CuWO3 in P4mm, (001) surface / ML-r2SCAN / surface energy σ: 0.61 J/m^2
Li4InSbO6 in C2, (40-1) surface / ML-r2SCAN / surface energy σ: 1.02 J/m^2
GaCuSeS in No. 9, (20-1)-oriented surface / ML-r²SCAN+rVV10 / surface energy σ: 0.65 J/m^2
ordered Cs0.5Li0.5HgF3 in No. 8, (112)-oriented surface / ML-r²SCAN+rVV10 / surface energy σ: 0.41 J/m^2
Ba3Pt4Ge16 in I4/mmm, (110) surface / ML-r²SCAN+rVV10 / surface energy σ: 0.89 J/m^2
Be3SrO4 in No. 190, (10-10)-oriented surface / ML-r2SCAN / surface energy σ: 1.29 J/m^2
ordered Sr0.75Ca0.25S in No. 123, (110)-oriented surface / ML-r²SCAN+rVV10 / surface energy σ: 0.56 J/m^2
HgS in No. 205, (111)-oriented surface / ML-r2SCAN / surface energy σ: 0.19 J/m^2